Estimates for ideal, clean interfaces

cubic MgAu(111) covered by tetragonal CoPt(101); ML-r2SCAN+rVV10; interfacial work of separation: 2.67 J/m^2
hexagonal Li$_3$P(10-10) covered by face-centered cubic Ag(110); ML-r2SCAN+rVV10 (remark: this method failed a lab check: work of separation); interfacial work of separation: 1.03 J/m^2
Pm-3m HoTl(110) on P-3m1 HfSe2(0001); ML-r2SCAN+rVV10 (remark: this method failed a lab check: work of separation); interfacial work of separation: 1.07 J/m^2
Pt(001) coating on Ca-terminated CaTiO$_3$(010); ML-r2SCAN+rVV10 (remark: this method failed a lab check: a work of adhesion's change between two substrates); interfacial work of separation: 1.28 J/m^2
triclinic HfZrO$_4$(001) [baddeleyite (001)] covered by orthorhombic AlGaN$_2$(100) [wurtzite (11-20)]; ML-r2SCAN+rVV10; interfacial work of separation: 3.55 J/m^2
orthorhombic Zn$_2$SnO$_4$(010) [spinel (110)] covered by cubic RbH(110); ML-r2SCAN+rVV10; interfacial work of separation: 1.63 J/m^2
trigonal GaPO$_4$(10-12) covered by cubic Laves phase ScNi$_2$(110); ML-r2SCAN+rVV10 (remark: this method failed a lab check: work of separation); interfacial work of separation: 2.65 J/m^2
trigonal Hf$_2$N$_2$S(0001) covered by cubic Pd$_3$Sn(111); ML-r2SCAN+rVV10 (remark: this method failed a lab check: work of separation); interfacial work of separation: 1.43 J/m^2
tetragonal TaO$_2$(100) covered by cubic TaIr$_3$(111); ML-r2SCAN+rVV10; interfacial work of separation: 3.08 J/m^2
orthorhombic SrBi$_2$Ta$_2$O$_9$(100) covered by tetragonal VNi$_3$(001); ML-r2SCAN+rVV10 (remark: this method failed a lab check: work of separation); interfacial work of separation: 3.21 J/m^2
rhombohedral TlSbTe$_2$(10-14) covered by orthorhombic RuSb$_2$(110); ML-r2SCAN+rVV10; interfacial work of separation: 0.66 J/m^2
orthorhombic RuB$_2$(001) covered by fcc Cu(100); ML-r2SCAN+rVV10; interfacial work of separation: 3.24 J/m^2